Approximate values from a learned model for known or invented materials (not simulated directly).

| crystal | space group | method | bulk modulus [GPa] |
|---|---|---|---|
| CaSrHf2O6 | Fm-3m, no. 225 | ML-DFT (r2SCAN) | 174 |